At the ML-DFT-r2SCAN level, a-Ca-Ti-P-Co (15 at.% Ti, 10 at.% P and 9 at.% Co, balance Ca) (remark: a learned potential made the glass; the modulus is about 15% above a fully relaxed glass's) shows a Young's modulus of 25.4 GPa. At the ML-DFT-HSE06 level, AgBaSeF (112) (space group P4/nmm) (from the bulk band edges) shows an ionization potential of 4.63 eV. At the ML-r2SCAN+U level, Mn3NiCu2O8 (space group R-3m) shows a plasma frequency of 1.22 eV. According to ML-DFT-r2SCAN, GaPt6Y2 (space group C2/m) has a plasma frequency of 3.70 eV. According to ML-DFT-r2SCAN, Be3Rh/a-ZrO2 (remark: a learned potential made the glass; this method failed a lab check) has an effective work function of 3.74 eV. At the ML-DFT-r2SCAN level, Ti2FeSc8 (space group C2/m) shows a shear modulus of 30.1 GPa. According to ML-r2SCAN+rVV10, Cu9La6Sr9K3P13 (space group R3m) has a bulk modulus of 39.5 GPa. According to ML-DFT-r2SCAN, Au3HSe2O8 (space group C2/m) has a hole mass of 1.63 m_e. According to ML-r2SCAN+U, HfFeCa2O5 (space group Pmc2_1) has an energy of formation of -3.10 eV per atom. At the ML-r2SCAN+rVV10 level, HfSi2 (010)/InGaAs2 (001) [zincblende (100)] (remark: this method failed a lab check) shows a work of separation of 1.98 J/m². According to ML-DFT-HSE06, MgBaAsF (space group P4/nmm) has an electronic permittivity of 5.44. At the ML-r2SCAN with HSE06 band edges level, RhPb on Ga2AsSb(110) (remark: this method failed a lab check) shows an electron barrier of 0.21 eV.